# Values estimated by a neural network for possibly hypothetical materials

When a neutral As vacancy in NiAsTe (P213) (As-rich) is calculated with ML-r2SCAN, the change in total magnetization is 0.00 μ_B. When a neutral V vacancy in TiVGe (P4/nmm) (V-rich) is calculated with ML-r2SCAN, the change in total magnetization is 1.44 μ_B. When V_K⁰ in K₄NaLiP₁₈ (No. 1) (K-rich regime) is calculated with ML-r2SCAN, the change in total magnetization is 0.88 μ_B. When V_Ti⁰ in Ra₂TiO₄ (No. 139) (Ti-rich regime) is calculated with ML-r2SCAN, the change in total magnetization is 2.03 μ_B. We ran ML-r2SCAN on V_Nb⁰ in ScNbO₄ (No. 30) (Nb-rich regime) and found that its change in total magnetization is 1.01 μ_B. We ran ML-r2SCAN on a neutral Co vacancy in CoSe (P63/mmc) (Co-rich) and found that its change in total magnetization is 1.16 μ_B. When V_Co⁰ in CsCl-type ScCo (Co-rich regime) is calculated with ML-r2SCAN, the change in total magnetization is 1.50 μ_B. We ran ML-r2SCAN on V_Th⁰ in Rb₂BaThO₄ (No. 10) (Th-rich regime) and found that its change in total magnetization is 1.37 μ_B. When a neutral In vacancy in YCIn2 (Cmcm) (In-rich) is calculated with ML-r2SCAN, the change in total magnetization is 0.00 μ_B. When a neutral Si vacancy in MnCoSi (Pnma) (Si-rich) is calculated with ML-r2SCAN, the change in total magnetization is 2.05 μ_B. When V_Cu⁰ in 2H delafossite CuCoO₂ (Cu-rich regime) is calculated with ML-r2SCAN, the change in total magnetization is 1.01 μ_B. We ran ML-r2SCAN on a neutral O vacancy in ScGeSbO6 (P42nm) (O-rich) and found that its change in total magnetization is 0.00 μ_B. We ran ML-r2SCAN on V_Y⁰ in Y₃IrC₄ (No. 71) (Y-rich regime) and found that its change in total magnetization is 0.00 μ_B. We ran ML-r2SCAN+rVV10 on V_Cd⁰ in Mg₆TiCd₁₂Se₂₀ (No. 160) (Cd-rich regime) and found that its change in total magnetization is 0.00 μ_B. We ran ML-r2SCAN on V_Y⁰ in YMn₂Si₂ (No. 139) (Y-rich regime) and found that its change in total magnetization is 0.01 μ_B. When V_Ir⁰ in FeP₃Ir₃OsW₃ (No. 62) (Ir-rich regime) is calculated with ML-r2SCAN, the change in total magnetization is 0.00 μ_B. We ran ML-r2SCAN on V_O⁰ in CdLu₂O₄ (No. 62) (O-rich regime) and found that its change in total magnetization is 0.00 μ_B. We ran ML-r2SCAN on V_P⁰ in CoRuP (No. 129) (P-rich regime) and found that its change in total magnetization is 0.48 μ_B. We ran ML-r2SCAN+U on V_Mg⁰ in MgNi₇O₁₂ (No. 204) (Mg-rich regime) and found that its change in total magnetization is -2.82 μ_B. When V_S⁰ in SrS (No. 225) (S-rich regime) is calculated with ML-r2SCAN+rVV10, the change in total magnetization is 0.00 μ_B. We ran ML-r2SCAN on V_O⁰ in Sr₃YIr₂O₉ (No. 194) (O-rich regime) and found that its change in total magnetization is 0.03 μ_B. We ran ML-r2SCAN on a neutral P vacancy in Ni5AgP (P4/mmm) (P-rich) and found that its change in total magnetization is 0.25 μ_B. We ran ML-r2SCAN on a neutral Ir vacancy in IrMo4S8 (F-43m) (Ir-rich) and found that its change in total magnetization is 0.00 μ_B. When V_Pd⁰ in Pd₂NbPt₉ (No. 123) (Pd-rich regime) is calculated with ML-r2SCAN, the change in total magnetization is 0.00 μ_B.